Estimates, from a fitted model

For each compound: ML-estimated bulk modulus B [GPa]; ML-estimated atomic volume [Å³ per atom]; ML-estimated elastic modulus [GPa]
Ba(OsAs3)4: 142 18.64 190
SnC: 139 15.80 230
Sb<sub>2</sub>Sn<sub>2</sub>O<sub>7</sub> (Fd-3m, #227): 130 13.31 170
Ba<sub>0.2</sub>Mg<sub>2.8</sub>Sb<sub>1.4925</sub>Bi<sub>0.4975</sub>Te<sub>0.01</sub>: 40.2 27.8 42
DyH4: 70 9.01 110
gold sulfide AuS: 34.7 21.0 36
ZnSe<sub>0.74</sub>S<sub>0.26</sub>: 68 21.9 80
Ag<sub>2</sub>NiSe<sub>2</sub>O<sub>14</sub>H<sub>12</sub>: 35.7 10.08 32
iron carbide Fe<sub>4</sub>C: 170 10.17 180
yttrium lanthanum iron sulfide Y<sub>2.9</sub>La<sub>0.1</sub>Fe<sub>5</sub>S<sub>12</sub>: 62 19.81 76
Ba2TcBr8: 20.2 32.4 22
iron indium tin antimonide Fe<sub>2.25</sub>In<sub>0.75</sub>Sn<sub>0.82</sub>Sb<sub>0.18</sub>: 94 16.37 120
potassium cadmium calcium fluoride KCdCa<sub>2</sub>F<sub>7</sub>: 61 14.90 73
Sr-Bi compound SrBi: 32.7 37.5 46
Ba2NiSO6: 79 13.95 100
potassium copper bromide K<sub>2</sub>CuBr<sub>4</sub>: 15.1 31.6 17
ZrPt2Se6: 41.0 22.2 56
indium niobium tantalum telluride In<sub>0.539</sub>Nb<sub>2.9</sub>Ta<sub>0.1</sub>Te<sub>4</sub>: 74 24.7 90
sodium samarium arsenide NaSm<sub>2</sub>As<sub>4</sub> (I-43d, #220): 63 23.7 80
KNd2Se6: 38.1 27.6 51
rhenium oxide Re<sub>2</sub>O: 340 12.32 380
terbium hydride TbH<sub>3</sub>: 85 9.78 130
Ba2CaCu2(BiO4)2 (I4/mmm): 68 15.24 110
strontium antimonide SrSb (Fm-3m, #225): 38.1 36.1 52
strontium yttrium oxide Sr<sub>2</sub>Y<sub>2</sub>O<sub>5</sub>: 110 15.68 150
Fe0.91Mn0.09: 145 12.02 200
GaCsGe₂O₆ (C2/c): 64 15.23 90
hafnium aluminum oxide HfAl<sub>2</sub>O<sub>5</sub>: 182 10.72 260
lanthanum silver copper boride La<sub>2</sub>AgCuB<sub>6</sub>: 134 13.00 220
Cs<sub>2</sub>SmCd<sub>4</sub>Fe<sub>4</sub>As<sub>7</sub>: 41.0 24.5 59
Ta3Si: 210 16.65 270
Ni<sub>4</sub>Sb<sub>10.52</sub>Sn<sub>1.48</sub>: 86 22.7 110